compound	symmetry	system	method	remark	min(E_T − E_V, E_C − E_T) for the deepest defect level [eV]
CuVO3	#148	Hg-for-vanadium substitution (Hg_V)	ML-r²SCAN, against HSE06's band edges	-	0.31
PrTeI	#59	B interstitial (B_i)	ML-r²SCAN+rVV10, against HSE06's band edges	4f levels left out	1.0
Zn2GeO4	I-42d	interstitial C	ML-r²SCAN, against HSE06's band edges	-	1.7
TeSeO4	P42/m	Zr on Se's site	ML-r²SCAN+rVV10, against HSE06's band edges	-	1.2
Ag2SnTe2Se	#36	Rh interstitial (Rh_i)	ML-r²SCAN+rVV10, against HSE06's band edges	-	0.16
orthorhombic trizirconium tetranitride	-	Rh-for-Zr substitution (Rh_Zr)	ML-r²SCAN, against HSE06's band edges	-	0.8
ordered Hf0.75Ti0.25O2	#2	Co-for-Hf substitution (Co_Hf)	ML-r²SCAN, against HSE06's band edges	-	1.7
MgAl2Te2S2	R-3m	Li on Mg's site	ML-r²SCAN+rVV10, against HSE06's band edges	-	0.6
ordered In1.5Al0.5O3	#206	Os interstitial (Os_i)	ML-r²SCAN, against HSE06's band edges	-	1.4
Ba2Si5As8	Pmn21	interstitial Na	ML-r²SCAN, against HSE06's band edges	-	0.14
Be3MoN4	#8	Li-for-Be substitution (Li_Be)	ML-r²SCAN, against HSE06's band edges	-	0.6
Mg2ZnCdSn4P8	I-4	Li on Mg's site	ML-r²SCAN+rVV10, against HSE06's band edges	-	0.20
LuBi3O6	Ia-3	interstitial Cu	ML-r²SCAN, against HSE06's band edges	-	1.4
Ba2Bi2O5	#14	Cu-for-Bi substitution (Cu_Bi)	ML-r²SCAN, against HSE06's band edges	-	1.3
cubic indium digermanate	-	H interstitial (H_i)	ML-r²SCAN, against HSE06's band edges	-	0.19
As4S4	P21/c	Hf on As's site	ML-r²SCAN+rVV10, against HSE06's band edges	-	1.0
Zn2SiGeTe8S4	#2	H interstitial (H_i)	ML-r²SCAN, against HSE06's band edges	-	0.35
zinc diphosphide	#14	Pt-for-P substitution (Pt_P)	ML-r²SCAN, against HSE06's band edges	-	0.6
Ca4Ta6O19	#197	Mg-for-Ta substitution (Mg_Ta)	ML-r²SCAN, against HSE06's band edges	-	1.5
LiCuBeSnS4	#82	Ni-for-Cu substitution (Ni_Cu)	ML-r²SCAN, against HSE06's band edges	-	0.9
AgNiGaS3	#8	Li interstitial (Li_i)	ML-r²SCAN+rVV10, against HSE06's band edges	-	0.27
NaLiMgSe2	#156	K interstitial (K_i)	ML-r²SCAN, against HSE06's band edges	-	0.37
divanadium pentoxide	#11	Zr-for-vanadium substitution (Zr_V)	ML-r²SCAN+rVV10, against HSE06's band edges	-	1.1
Lu2S3	Ia-3	Ta on Lu's site	ML-r²SCAN, against HSE06's band edges	-	1.2
mullite-type Bi2Al4O9	-	Cu-for-Bi substitution (Cu_Bi)	ML-r²SCAN, against HSE06's band edges	-	1.6
WMoO6	Amm2	Nb on W's site	ML-r²SCAN, against HSE06's band edges	-	1.1
Sc2In4O9	#165	Co interstitial (Co_i)	ML-r²SCAN, against HSE06's band edges	-	1.9
LiGe2N3	Cmc21	C on N's site	ML-r²SCAN, against HSE06's band edges	-	1.5
polar orthorhombic zirconium(IV) oxide	-	Al interstitial (Al_i)	ML-r²SCAN, against HSE06's band edges	-	1.2
LiBiS2	#15	vacancy on the S sublattice (V_S)	ML-r²SCAN, against HSE06's band edges	-	0.42
MgCdSi2P4	#82	Cu interstitial (Cu_i)	ML-r²SCAN, against HSE06's band edges	-	0.30
AlPaO4	#12	Ga-for-Al substitution (Ga_Al)	ML-r²SCAN, against HSE06's band edges	-	0.7